Formula; Symmetry; Theory; Refractive index at 589 nm (along c)
NaN3; Amm2; ML-r²SCAN shifted to the HSE06 gap; 1.67
triclinic K3LiMo3Se5; P-1; ML-r²SCAN shifted to the HSE06 gap; 3.29
AgSc2F11; Ibam; ML-r²SCAN+rVV10 shifted to the HSE06 gap; 1.92
tetragonal NiRhTeO6; P42nm; ML-r²SCAN+U shifted to the HSE06 gap; 2.46
orthorhombic Sc(CN2)F; Cmcm; ML-r²SCAN+rVV10 shifted to the HSE06 gap; 2.19
Ba2LaTlSe5; Cmc21; ML-r²SCAN+rVV10 shifted to the HSE06 gap; 2.94
orthorhombic SbO(PO4); Fddd; ML-r²SCAN shifted to the HSE06 gap; 1.73
orthorhombic NaHf2FeCoTe9Au4; Cmcm; ML-r²SCAN+rVV10 shifted to the HSE06 gap; 3.80
Rb2AlPdF6; I4/mmm; ML-r²SCAN shifted to the HSE06 gap; 1.60
rhombohedral Cs2Pt(IO3)6; R-3; ML-r²SCAN shifted to the HSE06 gap; 2.06
ScTaO4; I41md; ML-r²SCAN shifted to the HSE06 gap + SOC; 2.23
C6H2CaSe4Ru; Pbcm; ML-r²SCAN+rVV10 shifted to the HSE06 gap; 2.61